Estimated by a model fitted to DFT

{"formula": "Os(0001) on MoO2(010) (tugarinovite structure)", "xc": "estimated r2SCAN+rVV10", "remark": "this method has passed no lab check, and failed one on pairs that react", "work of separation [J/m²]": 2.1}
{"formula": "Im-3m Na(111) on Pm-3m YPd3(111)", "xc": "estimated r2SCAN+rVV10", "work of separation [J/m²]": 1.51}